1. ZrO2/crystalline AuTc interface: ML-DFT (r2SCAN) (remark: a learned potential made the glass) W_sep (unrelaxed) 1.46 J/m^2